Read every value below as a machine-learned estimate of what the stated method would give, not as a calculation or measurement. Some random noise has been added.

We consider the complex formed by a platinum interstitial defect and a silver interstitial defect in zinc-blende SiGe (F-43m, atomically ordered alloy), for which the estimated hybrid DFT (HSE06) pair binding energy (positive = bound) for neutral defects is about 1.27 eV.
Within estimated r²SCAN+rVV10, the interfacial work of separation (both surfaces relaxed, impurity retained by the one that binds it more strongly) for the Cr(110)/VC(001) (rock salt type) junction incorporating phosphorus at an areal density of 10.4 nm^-2 (remark: this method has passed no lab check, and failed one on pairs that react) comes to about 0.95 J/m^2.
System: an Y–C defect pair (Y_{Ce}–C_{O}) in fluorite CeO2; functional: estimated hybrid DFT (HSE06); pair binding energy (positive means attraction) for neutral pair from neutral constituents: -0.6 eV.
Q: What is the estimated DFT (r2SCAN) interfacial work of separation for Rh(001) on ScPO₄(100) (zircon type) with 11.4 atoms of chlorine per square nanometre trapped beneath the film (remark: not checked against measurements)? A: about 0.2 J/m^2.
In the case of the vacancy–Cu complex (V_Si–Cu_Zr) in zirconium silicate (I41/amd), the association energy for neutral defects (positive if bound) from estimated hybrid DFT (HSE06) is about 1.5 eV.
Estimated segregation energy per atom (most stable interface position minus a position inside the semiconductor) for titanium at an interstitial site sitting between the Ta₃Sn film and the Si(110) surface (remark: an idealized interface) (estimated DFT (r2SCAN)): -2.7 eV.
For a film of NiAl(110) on NiSi₂(110) (fluorite type) with chlorine impurities at 6.8e14 cm⁻² at the interface (remark: not checked against measurements), estimated DFT (r2SCAN) gives the interfacial work of separation as 0.1 J/m^2.
Estimated sequential binding energy (energy with which the preformed neutral cluster holds one further neutral interstitial) for interstitial gold attached to a complex of one vacancy and two S on adjoining lattice sites in elemental silicon (estimated hybrid DFT (HSE06)): 3.8 eV.
In this work, the relaxed work of adhesion for Sn(100) on Mo₅Si₃(101) (W5Si3 type) with 1.9e14 fluorine atoms per square centimetre trapped beneath the film (remark: not checked against measurements) at the estimated DFT (r2SCAN) level is 1.31 J/m^2.
For a system consisting of the zinc interstitial located at the Si(100)/Lu₅Si₃ (relaxed from COD 7222809) boundary (remark: an idealized interface), the estimated DFT (r2SCAN) interface segregation energy (lowest-energy interface site minus semiconductor bulk site) is about -2.1 eV.
Turning to a complex of a Ca atom occupying a N lattice site and a Sb atom occupying an O lattice site (Ca_N–Sb_O) in sinoite (Si2N2O), the estimated hybrid DFT (HSE06) E_bind (neutral defects, energy released on pairing) amounts to 1.99 eV.
